Estimates, from a fitted model

For each compound: ML-estimated thermal conductivity [W/mK]; ML-estimated melting point [K]; ML-estimated volume per atom [Å³]; ML-estimated shear modulus [GPa]
WSr<sub>3</sub>N<sub>4</sub> (#61), 2.98 1755 18.5 33.4
Ca<sub>2.88</sub>Fe<sub>0.09</sub>Mn<sub>0.03</sub>Al<sub>2</sub>Ge<sub>0.04</sub>Si<sub>2.96</sub>O<sub>12</sub>, 6.5 1912 10.4 107
GePbS<sub>2</sub>, 0.84 976 23 17.5
SnSr<sub>2</sub>Se<sub>4</sub>, 0.94 1337 30 16.6
Rh<sub>2</sub>NiTi<sub>2</sub>S<sub>8</sub>, 1.99 1316 16.9 41.9
Mn<sub>3</sub>Si<sub>2</sub>S<sub>6</sub>, 2.93 1317 19.9 24.7
AlGeAgSe4, 0.71 1046 25 19.2
Ca1.008Co0.7872Mg0.1968Fe0.005Mn0.003C2O6, 3.99 1297 10.6 44.9
Sr(HO)2, 8.1 1016 12.0 19.6
PbSnSe<sub>2</sub>, 0.95 1174 28 24.9
ScTbS<sub>3</sub>, 1.50 1742 21 38.5
K3TiPb2Cl11, 0.487 685 29 7.5
Cu<sub>3</sub>Zr<sub>3</sub>Sb<sub>4</sub>, 4.30 1574 19.7 55
Cu<sub>2</sub>NbS<sub>2</sub>, 5.7 1358 15.5 47.2
AgAlGe, 9.5 965 18.1 37.6
DyCd<sub>8</sub>Si<sub>2</sub>AgSe<sub>14</sub>, 0.75 1254 26 17.3
MgHfP2, 11.1 2161 18.9 62
ErScAl2F12, 4.70 1393 14.1 51
TiCdS<sub>3</sub>, 1.16 1234 20 25.9
AlInTe<sub>3</sub>, 0.82 1016 34 13.5
Rb2PdPbBr10, 0.418 529 34 5.3
LiAg9Te5, 0.229 1069 23 12.8
NaCl<sub>0.95</sub>F<sub>0.05</sub>, 4.78 1026 22 14.7
Cs8Nb6O19, 1.25 1251 21 14.9
CsAg5S3, 0.228 1042 23 13.1
tin tetrachloride, 1.25 290 32 4.60
ZnO<sub>0.99</sub>S<sub>0.01</sub>, 30.1 2150 12.1 44.5
Ta<sub>0.06</sub>W<sub>0.94</sub>, 100 3469 15.9 159
WTiCaS<sub>5</sub>, 2.09 1461 20 28.0
Ho<sub>21</sub>Rb<sub>6</sub>S<sub>34</sub>Br, 1.53 1904 26 27.8
LaPb<sub>2</sub>, 12.5 1351 31 21.9
Mn<sub>2</sub>TiSe<sub>6</sub>, 2.47 1161 22 23.9